Surrogate-model predictions

surrogate r2SCAN gives interstitial vanadium diffusion in ordered zinc-blende SiGe (+3 charge state) a migration barrier of 1.26 eV.

ML-estimated HSE06 predicts that the P_As–V_As complex carrying total charge -1 in AlAs (zinc-blende) has a rate-limiting migration barrier of 2.6 eV.

ML-estimated r2SCAN predicts that Se_O bound to a nearest-neighbour O vacancy, q = 0 in monoclinic HfO2 has a migration energy of 3.16 eV.

surrogate r2SCAN gives H_Si–V_Si pair in charge state 0 in 4H-SiC a migration enthalpy of 4.68 eV.

ML-predicted HSE06 gives interstitial zinc diffusion in TiO2 [I41/amd] (anatase, charge +3) a kinetic barrier to long-range diffusion of 1.04 eV.

ML-r2SCAN predicts that He atom at an interstitial site in fcc Ir has a migration energy of 0.39 eV.

ML-predicted r2SCAN predicts that Co migration by the interstitial mechanism in ZrO2 [P21/c] (monoclinic, charge +2) has a migration barrier of 3.2 eV.

surrogate r2SCAN gives Sn(Si) diffusing via V(Si), q = +1 in Si [Fd-3m] (diamond-cubic) a rate-limiting migration barrier of 1.89 eV.